Machine-learning estimates, not calculations

ML-r2SCAN+rVV10 predicts that Fm-3m Au(111) on Pnma GaO2H(100) (remark: this method failed a lab check: work of separation) has a work of separation per unit area of 0.43 J/m². ML-r2SCAN+rVV10 gives an orthorhombic Ba2PdF6(100)/tetragonal BiOI(001) junction a work of separation per unit area of 0.12 J/m². ML-r2SCAN+rVV10 gives a TiSi2(001) [Fddd]/tetragonal Pt3Ge(211) junction a work of separation per unit area of 3.86 J/m². ML-r2SCAN+rVV10 gives Al(111) on an Al-terminated Ta2AlC(0001) substrate (remark: this method has passed no lab check, and failed one on pairs that react) an interface separation energy of 2.37 J/m². ML-r2SCAN+rVV10 gives a trigonal BaZnO2(10-10)/rhombohedral InSe(0001) junction a work of separation per unit area of 0.4 J/m². ML-r2SCAN+rVV10 predicts that an α2-Ti3Al(10-10)/tetragonal TiGa3(101) junction has a work of separation per unit area of 3.78 J/m². ML-r2SCAN+rVV10 predicts that a cubic Cu3Au(110)/cubic RbBr(100) junction (remark: this method failed a lab check: work of separation) has a work of separation per unit area of 0.44 J/m². ML-r2SCAN+rVV10 gives P6/mmm YSi2(10-10) on Fddd TiGe2(111) a work of separation per unit area of 1.76 J/m².